Neural-network predictions (not calculations):

With ML-r2SCAN+rVV10, we obtain for the neutral Ba vacancy (V_Ba) in BaZnSe2 in I-42d, tetragonal (barium chemical potential at its upper limit) a ΔEf of 6.23 eV.
Calculations on the neutral N vacancy (V_N) in LiTh2N3 in Cmcm, orthorhombic (nitrogen chemical potential at its upper limit) with ML-DFT-r2SCAN yield a ΔEf of 2.91 eV.
With ML-DFT-r2SCAN, we obtain for an isolated In solute atom in titanium (Ti) in P6_3/mmc, hexagonal a solution energy referenced to the solute's elemental chemical potential of -0.63 eV.
With ML-r2SCAN+rVV10 with HSE06 band edges, we obtain for cubic Mg2Ge(110) on a triclinic Ca2V2O7(100) substrate a valence band discontinuity ΔEv (positive if higher in Mg2Ge) of 4.01 eV.
With ML-DFT-r2SCAN, we obtain for Y3Fe2Ir7 in R-3m, rhombohedral a K0 of 206 GPa.
Calculations on a-Ge0.38Te0.2Se0.42 with ML-r2SCAN+D3 (remark: a learned potential made the glass) yield a form. energy of -0.09 eV per atom.
With ML-DFT-r2SCAN, we obtain for amorphous S37W31In22Sb10 oxide (remark: a learned potential made the glass) a total dielectric constant (electronic + ionic) of 9.0.
Calculations on Ti0.8Y0.2O1.9/In2AsP with ML-r2SCAN with hybrid band edges (remark: a learned potential made the glass; this method failed a lab check) yield a conduction band offset (barrier for electrons) of 1.76 eV.
With ML-r2SCAN+rVV10, we obtain for amorphous Bi34Mo33Ta19La14 oxide (remark: a learned potential made the glass) an energy of formation from the elements of -2.43 eV per atom.
With ML-r2SCAN+rVV10, we obtain for Cs2U2S5 in Cmce, orthorhombic a mh* of 6.8 m_0.
Calculations on K2CaV5O14·5H2O in P-1, triclinic with ML-DFT-HSE06 yield an estimated VBM–CBM gap of 3.11 eV.
With ML-r2SCAN+U, we obtain for Al and Cu on each other's sites in YCu3Al4O12 in Im-3 (charge: 0) a total energy change on exchanging the positions of two nearby atoms of 1.42 eV.
Calculations on the (001) surface plane of V2Cu2C3 in C2/m, monoclinic with ML-DFT-PBEsol yield a surface energy of 1.31 J/m2.
With ML-r2SCAN+rVV10 with HSE06 band edges, we obtain for Fm-3m LaSe(100) on P63mc CdS(10-10) (remark: this method failed a lab check) an n-SBH of -0.13 eV.
Calculations on the neutral O vacancy (V_O) in nickel ferrite (NiFe2O4) in Pmma, orthorhombic (oxygen chemical potential at its upper limit) with ML-DFT-r2SCAN yield a ΔEf of 3.86 eV.
With ML-r2SCAN with HSE06 band edges, we obtain for the Ag vacancy (V_Ag) in AgNaAl2Te4 in I-42m, tetragonal (remark: further charges may be stable) a (-/0) charge transition level above the VBM of 0.15 eV.
Calculations on the (001) surface plane of Ba2NiSn3 in Fmmm, orthorhombic with ML-DFT-r2SCAN yield a surface energy of 0.69 J/m2.
With ML-r2SCAN+rVV10, we obtain for the (010) surface plane of C5H6Br2N2 in Cmce, orthorhombic an E_vac − E_VBM of 6.08 eV.
Calculations on the (01-11) surface plane of ScZrCdB3 in P-3m1, trigonal with ML-DFT-r2SCAN yield a work function of 3.71 eV.
Calculations on trigonal La2O2Se(01-11)/trigonal Si3N4(10-10), coincidence cell 2 with ML-r2SCAN+rVV10 (remark: this method failed a lab check) yield an ideal work of separation of 1.80 J/m2.
With ML-DFT-r2SCAN, we obtain for ZnInB6Pt12 in P4/mmm, tetragonal a free-carrier plasma frequency of 4.15 eV.
With ML-r2SCAN with hybrid band edges, we obtain for Pr0.7Zr0.3ON0.43/Si (remark: a learned potential made the glass; this method failed a lab check; 4f levels left out) a conduction band offset (barrier for electrons) of 1.08 eV.
Calculations on TcAgCl2F3 in P-1, triclinic with ML-DFT-r2SCAN yield a static dielectric constant of 7.2.
With ML-r2SCAN+rVV10, we obtain for Ba(110) on Mo2C(111) (ζ-Fe2N structure) (remark: this method failed a lab check) an ideal work of separation of 2.04 J/m2.
With ML-DFT-HSE06, we obtain for the (114) surface plane of ordered Mg0.25Cd0.75Te in I-42m, tetragonal (from the bulk band edges) an E_vac − E_VBM of 5.93 eV.
Calculations on Ir(111) on V-ended SrVO3(001) (cubic perovskite structure) with ML-r2SCAN+rVV10 (remark: this method failed a lab check) yield an ideal work of separation of 1.74 J/m2.
With ML-DFT-r2SCAN, we obtain for the (001) surface plane of Hf2Th2N3 in C2/m, monoclinic a work function of 3.14 eV.
Calculations on Er2Cu(SO4)2(SiO3)2 in P-1, triclinic with ML-DFT-r2SCAN (remark: without LO-TO splitting) yield a highest phonon wavenumber at q = 0 (without LO–TO splitting) of 1286 cm-1.
Calculations on Mg3BeO4 in C2, monoclinic with ML-DFT-r2SCAN yield a mh* of 2.93 m_0.
Calculations on monolayer MoSSe (S side down) in contact with Au(100) with ML-r2SCAN+rVV10 yield an ideal work of separation (unrelaxed) of 0.76 J/m2.
With ML-DFT-r2SCAN, we obtain for the Ir3Ni/Al2O3 interface (remark: a learned potential made the glass; this method failed a lab check) a WF_eff of 4.89 eV.
Calculations on a-Fe0.23Te0.56Se0.21 with ML-r2SCAN+rVV10 (remark: a learned potential made the glass) yield a mass density of 5.48 g/cm^3.